Calculated results with some random noise added

corundum (aluminum oxide), Li$_{\mathrm{Al}}$ center by approximate HSE06 (remark: the host may rearrange around Li_Al(+2); the host may rearrange around Li_Al(+1)) → (+2/+1) charge transition level above the VBM 0.15 eV
HZO (Pc), Sr$_{\mathrm{Hf}}$-La$_{\mathrm{Zr}}$ associate, an ordered alloy by approximate HSE06 → (0/-1) charge transition level above the VBM 0.92 eV